ML-r²SCAN predicts that Hf₃SnSe (Pm3̄m) has a hydrostatic bulk modulus of 121 GPa.

ML-r²SCAN predicts that BaSr2AsN (P4/mmm) has a hydrostatic bulk modulus of 50 GPa.

ML-r²SCAN gives Ba₅Hf₃ZnRu₁₂Au₁₉ (P4/mmm) a hydrostatic bulk modulus of 102 GPa.

ML-r²SCAN predicts that CdLaGaO₄ (Pnma) has a hydrostatic bulk modulus of 119 GPa.

ML-r²SCAN gives Y₁₄ScAl₂Rh₇Au₇ (C2) a hydrostatic bulk modulus of 91 GPa.

ML-r2SCAN+rVV10 predicts that Se₆H₁₅GaO₈ (P2₁) has a hydrostatic bulk modulus of 19 GPa.

ML-r²SCAN gives Mg₂CoAg₃ (R3̄m) a hydrostatic bulk modulus of 83 GPa.

ML-r²SCAN predicts that TiNbCr₇Si₄Ir₇ (P3̄1m) has a hydrostatic bulk modulus of 219 GPa.